{"compound": "Ca2BiSbO6", "space_group": "P21/c", "method": "ML-DFT (r2SCAN)", "shear modulus [GPa]": 65}
{"compound": "FeCoAl", "space_group": "P4mm, no. 99", "method": "ML-DFT (r2SCAN)", "shear modulus [GPa]": 99}
{"compound": "Ta₆Re₄Au", "space_group": "I4/mmm, no. 139", "method": "ML-DFT (r2SCAN)", "shear modulus [GPa]": 124}
{"compound": "Y₃Zn₂GaNi₂Se₁₀", "space_group": "R3, no. 146", "method": "ML-r2SCAN+rVV10", "shear modulus [GPa]": 24.2}
{"compound": "K₃Mn₃In₆Co₂O₁₇", "space_group": "R3̄m, no. 166", "method": "ML-DFT (r2SCAN)", "shear modulus [GPa]": 57}
{"compound": "Zr₃Tl₂InSe₂S", "space_group": "I4₁/a, no. 88", "method": "ML-r2SCAN+rVV10", "shear modulus [GPa]": 32.7}
{"compound": "Ni₂CoAl", "space_group": "P3m1, no. 156", "method": "ML-DFT (r2SCAN)", "shear modulus [GPa]": 77}
{"compound": "K₂Ra₂BaO₄", "space_group": "C2/m, no. 12", "method": "ML-DFT (r2SCAN)", "shear modulus [GPa]": 16.6}
{"compound": "YInWO₆", "space_group": "P3̄1c, no. 163", "method": "ML-DFT (r2SCAN)", "shear modulus [GPa]": 67}
{"compound": "YLiZn2Ge2", "space_group": "P3m1", "method": "ML-DFT (r2SCAN)", "shear modulus [GPa]": 53}
{"compound": "Zr₂NiGe", "space_group": "P2₁/m, no. 11", "method": "ML-DFT (r2SCAN)", "shear modulus [GPa]": 65}
{"compound": "MgTi4S9", "space_group": "C2/m", "method": "ML-DFT (r2SCAN)", "shear modulus [GPa]": 27.0}
{"compound": "NaNdPt₄", "space_group": "F4̄3m, no. 216", "method": "ML-r2SCAN+rVV10", "shear modulus [GPa]": 71}
{"compound": "Cd₂HfB₆", "space_group": "P6/mmm, no. 191", "method": "ML-r2SCAN+rVV10", "shear modulus [GPa]": 92}
{"compound": "Ti₉C₈As₂", "space_group": "P3̄m1, no. 164", "method": "ML-DFT (r2SCAN)", "shear modulus [GPa]": 134}
{"compound": "Ta₃InC₂", "space_group": "P6₃/mmc, no. 194", "method": "ML-DFT (r2SCAN)", "shear modulus [GPa]": 141}